| compound | space group | case | method | remark | result |
|---|---|---|---|---|---|
| hexagonal Co3 Li2 Nb1 O8 | P6<sub>3</sub>mc | O diffusion via vacancies, ion charge: -2, path: the easiest | ML-HSE06 on a learned potential's paths | - | migration barrier 1.3 eV |
| triclinic Bi1 Te3 Zn1 | P-1 | - | ML-DFT-r2SCAN | - | hole mass 0.5 m_e |
| Sr2TiO(PO4)2 | Cc | neutral Ti vacancy, Ti-rich | ML-DFT-r2SCAN | - | formation energy 15.2 eV |
| a-Mg<sub>0.6</sub>Ti<sub>0.4</sub>O<sub>1.4</sub>/GaN insulator-semiconductor interface | - | - | ML-r²SCAN with hybrid band edges | a learned potential made the glass; this method failed a lab check | electron barrier 1.1 eV |
| In3AlP4 | P-43m | neutral In vacancy, In-rich | ML-DFT-r2SCAN | - | formation energy 4.8 eV |
| rhombohedral Ca5 Re1 Zn4 | R-3m | - | ML-DFT-r2SCAN | - | shear modulus 23 GPa |
| AlSi3 | R3m | (0001) surface | ML-DFT-r2SCAN | - | surface energy 1.0 J/m² |
| amorphous Hf–Mg–O (31.5 at.% Hf, 2.7 at.% Mg and 65.8 at.% O) | - | - | ML-DFT-r2SCAN | a learned potential made the glass | static dielectric constant 19 |